Estimates from a network trained on simulations for known or invented materials (not first-principles results).

Crystal	Symmetry	System	Theory	Work function [eV]
(110)-oriented Cd2Ag9Au3Se2 surface	I4/mmm	-	ML-DFT-r2SCAN	4.54
(110)-oriented Ti2PbSi3 surface	Pmmn	-	ML-DFT-r2SCAN	4.26
(110)-oriented Fe5CoAl6 surface	P2/m	-	ML-DFT-r2SCAN	4.51
Y4CoPt3	Pmm2	(112) surface	ML-DFT-r2SCAN	3.49
(310)-oriented Ru5Nb2Mo5 surface	C2/m	-	ML-DFT-r2SCAN	4.55
Li3Ba2AgBi4	P-4m2	(112) surface	ML-r2SCAN+rVV10	3.69
(01-15)-oriented InGeO2 surface	R3m	-	ML-r2SCAN+rVV10	4.22
(01-15)-oriented Fe2Co4AlGa surface	R-3m	-	ML-DFT-r2SCAN	4.50